Estimates from a network trained on simulations for known or invented materials (not calculations).

Fe2GeTe3 (Pm) by ML-r²SCAN => maximum spin moment within an atomic sphere 2.71 μ_B
Ba<sub>5</sub>GeN<sub>4</sub>F<sub>2</sub> (No. 38) by ML-r2SCAN shifted to the HSE06 gap => real refractive index (589 nm) 2.47